A fitted model's guesses

Formula; Functional; Remark; Static dielectric constant
a-Sb0.37Se0.32S0.21Ge0.1; ML-DFT-r2SCAN; a learned potential made the glass; 21
amorphous hafnium silicon oxynitride (Si/(Hf+Si) = 0.48, N/(N+O) = 0.41); ML-DFT-r2SCAN; a learned potential made the glass; 14
a-Al0.47B0.46Si0.07O1.53; ML-DFT-r2SCAN; a learned potential made the glass; 5.6
amorphous Al60Ti28Si12 oxynitride with 50% N; ML-DFT-r2SCAN; a learned potential made the glass; 14
amorphous Ge15Te52S33; ML-DFT-r2SCAN; a learned potential made the glass; 19
a-Sc0.79Ti0.14Nb0.07O1.64; ML-DFT-r2SCAN; a learned potential made the glass; 23
a-Ti0.35La0.33Hf0.32O1.84; ML-DFT-r2SCAN; a learned potential made the glass; 23
a-Ta0.59Si0.21Bi0.2O2.19; ML-DFT-r2SCAN; a learned potential made the glass; 16